At the ML-HSE06 + SOC level, a Hg0.1875Cd0.8125S/GaSb heterostructure, coherently strained to (001)-oriented GaAs (remark: this method failed a lab check) shows a conduction band discontinuity ΔE_c (positive if higher in the second layer) of 0.8 eV.

According to ML-r2SCAN+rVV10, monolayer SnSe on Sn(100) has an unrelaxed work of adhesion of 0.6 J/m^2.

According to ML-r2SCAN, the (103) surface of La4Au2O (I4/mmm) has an electron work function of 2.7 eV.

At the ML-r2SCAN level, an YSi contact on AlN (000-1) shows an interface energy E_int of 1.8 J/m^2.

At the ML-r2SCAN level, amorphous W0.57Ir0.28Al0.15 (remark: a learned potential made the glass) shows a gravimetric density of 16.4 g/cm³.

According to ML-r2SCAN with HSE06 band edges, a TiNi2Ga contact on GaAs (110) (remark: this method failed a lab check) has an n-type Schottky barrier height of 0.4 eV.

According to ML-r2SCAN, amorphous Ge0.2Te0.26Se0.33S0.21 (remark: a learned potential made the glass) has an ε(0) of 11.

At the ML-r2SCAN+D4 level, Na5CoH8 (Cmmm) shows a heat of formation of -0.3 eV per atom.

At the ML-r2SCAN level, the (001) surface of HfPtAg (P4/nmm) shows an electron work function of 4.4 eV.

At the ML-r2SCAN level, a neutral Zr vacancy in Zr13Pd11Pt2Y13 (P1) (Zr-rich) shows a formation enthalpy of 1.4 eV.

At the ML-HSE06 level, Al7BN8 (Cm) shows an electronic part of the relative permittivity (ε_el) of 4.3.

According to ML-r2SCAN, Ti3Ni10P8S3 (Cm, no. 8) has an estimated band gap of 0.0 eV.

According to ML-HSE06, Na12CaO7 (R-3, no. 148) has an electronic part of the relative permittivity (ε_el) of 2.8.

At the ML-HSE06 level, As on Se's site in ScSe2 (C2/m) (remark: further charges may be stable) shows a (0/1-) acceptor level above the valence band of 0.7 eV.

According to ML-r2SCAN, DyGaZn(1 1 1) surface (Cmcm, no. 63) has a surface formation energy of 1.3 J/m^2.

At the ML-r2SCAN+rVV10 with HSE06 band edges level, Pmn21 WTe2(001) on P42/mnm FeGa3(101) (remark: this method failed a lab check) shows an n-type Schottky barrier height of 0.4 eV.